Estimated by a model fitted to DFT

According to ML-estimated r2SCAN+rVV10, the cubic ZrRh3 (110)/body-centered cubic Nb (110) interface has a work of separation of 5.1 J/m².
At the ML-estimated r2SCAN+rVV10 level, the cubic CdSe (100)/orthorhombic Ba2In2O5 (100) interface shows a work of separation of 2.3 J/m².
According to ML-estimated r2SCAN+rVV10, the CsCl-type YAg (111)/tetragonal AgGaS2 (101) interface (remark: this method failed a lab check: work of separation) has a work of separation of 2.6 J/m².
At the ML-estimated r2SCAN+rVV10 level, the cubic TiW (111) [bcc (111)]/hexagonal LaCu2 (10-10) interface shows a work of separation of 4.2 J/m².